Predictions of a model fitted to DFT for possibly hypothetical materials (not simulated directly):

NiO10Te2V2 in P-1 by ML-r²SCAN+U => universal anisotropy index 0.64
BaCdHfO6Zr in F-43m by ML-DFT-r2SCAN => universal anisotropy index 0.092
SrCoNiO6 in P-31c by ML-DFT-r2SCAN => universal anisotropy index 1.03
barium imide in Pnma by ML-DFT-r2SCAN => universal anisotropy index 0.46
In2WO6 in P321 by ML-DFT-r2SCAN => universal anisotropy index 0.168
PrBi2O4Br in P4/mmm by ML-DFT-r2SCAN => universal anisotropy index 1.87
Ge3Mg3Sc2Y8 in I4mm by ML-DFT-r2SCAN => universal anisotropy index 0.81
Sr2Mg5In5 in Pmmm by ML-DFT-r2SCAN => universal anisotropy index 0.106
CuFeNbRu in Pmmm by ML-DFT-r2SCAN => universal anisotropy index 1.21
S3SeSr4 in Pm-3m by ML-r²SCAN+rVV10 => universal anisotropy index 0.53
Ce2Mo3O12 in C2/c by ML-r²SCAN+U => universal anisotropy index 0.74
Ba8CuIn2 in C2/m by ML-DFT-r2SCAN => universal anisotropy index 0.67
Au5In22OSr6 in Cc by ML-DFT-r2SCAN => universal anisotropy index 0.226
Ge2OsSrZn in P-6m2 by ML-DFT-r2SCAN => universal anisotropy index 0.57
GaMgN4Ti6 in R-3m by ML-DFT-r2SCAN => universal anisotropy index 0.170
AsCoInLa2 in Amm2 by ML-DFT-r2SCAN => universal anisotropy index 0.49